Estimates from a network trained on simulations for real and hypothetical materials (not first-principles results):

## Pb4MgS5 (C2/m)
ML-r2SCAN+rVV10 results
remark: without LO-TO splitting
highest zone-center phonon: 260 cm⁻¹

## SrTe₂ (No. 205)
ML-r2SCAN+rVV10 results
remark: without LO-TO splitting
highest zone-center phonon: 163 cm⁻¹

## K7Ta2MnZn7F33 (Pm-3m)
ML-r2SCAN+U results
remark: without LO-TO splitting
highest zone-center phonon: 621 cm⁻¹

## CsBa(CO₃)F (No. 2)
ML-DFT-r2SCAN results
remark: without LO-TO splitting
highest zone-center phonon: 1504 cm⁻¹

## Ga₃Au (No. 8)
ML-DFT-r2SCAN results
remark: without LO-TO splitting
highest zone-center phonon: 206 cm⁻¹

## K₃GeF₇ (No. 127)
ML-DFT-r2SCAN results
remark: without LO-TO splitting
highest zone-center phonon: 640 cm⁻¹

## DyReO5 (C2221)
ML-PBE0 results
remark: without LO-TO splitting
highest zone-center phonon: 1035 cm⁻¹

## CaTiN₂ (No. 10)
ML-DFT-r2SCAN results
remark: without LO-TO splitting
highest zone-center phonon: 785 cm⁻¹

## seleninyl fluoride (SeOF₂) (No. 4)
ML-r2SCAN+rVV10 results
remark: without LO-TO splitting
highest zone-center phonon: 893 cm⁻¹

## MgAl₃AsSe₄ (No. 160)
ML-r2SCAN+rVV10 results
remark: without LO-TO splitting
highest zone-center phonon: 442 cm⁻¹

## Ba₃Mg₃Si₂Ge (No. 71)
ML-DFT-r2SCAN results
remark: without LO-TO splitting
highest zone-center phonon: 286 cm⁻¹

## GeO2Br2 (Pnma)
ML-DFT-r2SCAN results
remark: without LO-TO splitting
highest zone-center phonon: 972 cm⁻¹

## Bi₃O₂Se₃ (No. 139)
ML-r2SCANh results
remark: without LO-TO splitting
highest zone-center phonon: 457 cm⁻¹

## Al₂PBr₃ (No. 122)
ML-DFT-r2SCAN results
remark: without LO-TO splitting
highest zone-center phonon: 494 cm⁻¹

## NaLi₅Zn₃Se₃S₃ (No. 157)
ML-DFT-r2SCAN results
remark: without LO-TO splitting
highest zone-center phonon: 427 cm⁻¹

## HfPdGe (No. 189)
ML-DFT-r2SCAN results
remark: without LO-TO splitting
highest zone-center phonon: 241 cm⁻¹